Surrogate-model predictions

1. RbTbSe<sub>2</sub>(10-11) (R-3m) with an AlF<sub>3</sub>(11-20) (R-3c) overlayer: estimated r²SCAN+rVV10 separation work 0.61 J/m^2
2. AlInN<sub>2</sub>(010) (Pmc2<sub>1</sub>) [wurtzite (10-10)] with a PtSe<sub>2</sub>(0001) (P-3m1) overlayer: estimated r²SCAN+rVV10 (remark: this method failed a lab check: work of separation) separation work 0.66 J/m^2
3. Li<sub>2</sub>AgSb(110) (F-43m) with an Ir(110) (Fm-3m) overlayer: estimated r²SCAN+rVV10 (remark: this method failed a lab check: work of separation) separation work 3.17 J/m^2
4. Sr<sub>2</sub>PdO<sub>3</sub>(001) (Immm) with a Zr<sub>5</sub>Si<sub>3</sub>(0001) (P6<sub>3</sub>/mcm) overlayer: estimated r²SCAN+rVV10 (remark: this method failed a lab check: work of separation) separation work 1.92 J/m^2
5. ZnFe<sub>2</sub>O<sub>4</sub>(100) (Fd-3m) with a CuAlTe<sub>2</sub>(001) (I-42d) overlayer: estimated r²SCAN+rVV10 separation work 2.12 J/m^2
6. Fm-3m Co2FeAl(111) on I4/mmm K2HgO2(110): estimated r²SCAN+rVV10 (remark: this method failed a lab check: work of separation) separation work 1.66 J/m^2
7. Co(0001)/rock salt-type ZrN(110): estimated r²SCAN+rVV10 (remark: this method has passed no lab check, and failed one on pairs that react) ideal work of separation (W<sub>sep</sub>) 3.39 J/m^2
8. Ba<sub>2</sub>CaWO<sub>6</sub>(001) (I4/m) with a Ga<sub>2</sub>O<sub>3</sub>(100) (C2/m) overlayer: estimated r²SCAN+rVV10 separation work 1.44 J/m^2
9. RuGa<sub>2</sub>(001) (Fddd) with an YSi<sub>2</sub>(103) (I4<sub>1</sub>/amd) overlayer: estimated r²SCAN+rVV10 (remark: this method failed a lab check: work of separation) separation work 2.33 J/m^2
10. TmMg(100) (Pm-3m) with a SmRh(100) (Pm-3m) overlayer: estimated r²SCAN+rVV10 separation work 3.81 J/m^2
11. R-3m Bi3Se4(0001) on Pm-3m YAg(100): estimated r²SCAN+rVV10 separation work 3.77 J/m^2
12. HfSi(001) (Pnma) with a Mo(110) (Im-3m) overlayer: estimated r²SCAN+rVV10 separation work 3.96 J/m^2
13. SrCuAs(10-10) (P6<sub>3</sub>/mmc) with a ScB<sub>2</sub>(10-11) (P6/mmm) overlayer: estimated r²SCAN+rVV10 (remark: this method failed a lab check: work of separation) separation work 1.51 J/m^2
14. RbCaF<sub>3</sub>(100) (Pm-3m) with an YMg(100) (Pm-3m) overlayer: estimated r²SCAN+rVV10 (remark: this method failed a lab check: work of separation) separation work 0.79 J/m^2
15. ZrTe(10-10) (P-6m2) with a Ho(10-10) (P6<sub>3</sub>/mmc) overlayer: estimated r²SCAN+rVV10 separation work 1.82 J/m^2
16. TlInS<sub>2</sub>(0001) (P6<sub>3</sub>/mmc) with an Ag<sub>2</sub>ZnSiS<sub>4</sub>(010) (Pc) overlayer: estimated r²SCAN+rVV10 separation work 0.35 J/m^2